Estimates, from a fitted model

ML-estimated refractive index:
Ca2V2S7 | 2.79
Cd$_3$SiO$_4$Cl$_2$ | 1.86
RbNiI$_3$ | 2.11
Mn$_{0.96}$Co$_{0.04}$O$_2$ | 2.98
RbMn$_{0.95}$Fe$_{0.05}$Br$_3$ | 1.78
RbFeAgPO5 | 1.86
H$_4$Br$_4$OAs$_2$ | 1.93
Sc$_{0.88}$Y$_{0.12}$PO$_4$ (I4$_1$/amd) | 1.82
Ta$_2$Ti$_4$O$_{13}$ | 2.46
NaP$_{0.1}$I$_{0.9}$O$_2$F$_2$ | 1.59
Co$_2$H$_8$S$_3$N$_2$O$_{12}$ | 1.63